Predictions of a model fitted to DFT for known or invented materials (not calculations).

When Ir4Si5 (001) with an YZn (110) overlayer is calculated with ML-r2SCAN+rVV10 (remark: this method failed a lab check), the interfacial work of separation is 3.25 J/m². When Mo (100) with a Cu2GeTe3 (121) overlayer, fit 3 is calculated with ML-r2SCAN+rVV10 (remark: this method failed a lab check), the interfacial work of separation is 2.97 J/m². When P63/mmc Hf(10-10) on Fd-3m La2Hf2O7(110) is calculated with ML-r2SCAN+rVV10 (remark: this method failed a lab check), the interfacial work of separation is 1.55 J/m². We ran ML-r2SCAN+rVV10 on Cu2SiS3 (010) with a MgO (100) overlayer (remark: this method failed a lab check) and found that its interfacial work of separation is 0.49 J/m². When Pnma Ni3B(001) on I41md TaP(001) is calculated with ML-r2SCAN+rVV10 (remark: this method failed a lab check), the interfacial work of separation is 5.35 J/m². We ran ML-r2SCAN+rVV10 on F-43m CdTe(110) on Cmce P(010) (remark: this method failed a lab check) and found that its interfacial work of separation is 0.23 J/m². We ran ML-r2SCAN+rVV10 on BaSe (100) with a BaF2 (111) overlayer, fit 2 (remark: this method failed a lab check) and found that its interfacial work of separation is 0.44 J/m². We ran ML-r2SCAN+rVV10 on hexagonal CdS (0001)A with a CoSi2 (111) overlayer (remark: this method failed a lab check) and found that its interfacial work of separation is 1.15 J/m². We ran ML-r2SCAN+rVV10 on Cu (111) with an AgAlS2 (101) overlayer, fit 2 (remark: this method failed a lab check) and found that its interfacial work of separation is 1.52 J/m². We ran ML-r2SCAN+rVV10 on Cmcm BaPd(010) on P21/c SrBiO3(10-1) (remark: this method failed a lab check) and found that its interfacial work of separation is 1.94 J/m². We ran ML-r2SCAN+rVV10 on MnF2 (100) with a BaSnO3 (110) overlayer (remark: this method failed a lab check) and found that its interfacial work of separation is 1.81 J/m². We ran ML-r2SCAN+rVV10 on CaMg2Bi2 (0001) with a PtSn2 (111) overlayer (remark: this method failed a lab check) and found that its interfacial work of separation is 0.85 J/m². When SrTiO3 (100) with a PdSi (101) overlayer is calculated with ML-r2SCAN+rVV10 (remark: this method failed a lab check), the interfacial work of separation is 1.32 J/m². We ran ML-r2SCAN+rVV10 on Ge (100) with a PtO2 (110) overlayer (remark: this method failed a lab check) and found that its interfacial work of separation is 2.85 J/m². When orthorhombic BaTiO3 (010) with a Cu (110) overlayer is calculated with ML-r2SCAN+rVV10 (remark: this method failed a lab check), the interfacial work of separation is 1.16 J/m². We ran ML-r2SCAN+rVV10 on AuBr (001) with a CsICl2 (01-12) overlayer (remark: this method failed a lab check) and found that its interfacial work of separation is 0.17 J/m². When Ba2NF (0001) with a Ti2AlN (0001) overlayer is calculated with ML-r2SCAN+rVV10 (remark: this method failed a lab check), the interfacial work of separation is 1.44 J/m². We ran ML-r2SCAN+rVV10 on Pnma SnS(100) on I4mm BaSrTi2O6(110) [perovskite (100)] (remark: this method failed a lab check) and found that its interfacial work of separation is 0.65 J/m². We ran ML-r2SCAN+rVV10 on MoSe2 (0001) with a TiSi2 (010) [Fddd] overlayer (remark: this method failed a lab check) and found that its interfacial work of separation is 0.53 J/m². We ran ML-r2SCAN+rVV10 on Fe (110) with a hexagonal C (0001) overlayer (remark: this method failed a lab check) and found that its interfacial work of separation is 0.87 J/m². When P-6m2 TaN(10-10) on Fm-3m Co2MnSn(100) is calculated with ML-r2SCAN+rVV10 (remark: this method failed a lab check), the interfacial work of separation is 4.10 J/m². When RuAl (111) with a ZrSi2 (001) overlayer is calculated with ML-r2SCAN+rVV10 (remark: this method failed a lab check), the interfacial work of separation is 4.93 J/m². We ran ML-r2SCAN+rVV10 on Al2TiO5 (010) with a Ti (0001) overlayer (remark: this method failed a lab check) and found that its interfacial work of separation is 2.78 J/m². When GeO2 (10-11) [P3221] with a HfS3 (001) overlayer, fit 3 is calculated with ML-r2SCAN+rVV10 (remark: this method failed a lab check), the interfacial work of separation is 0.33 J/m².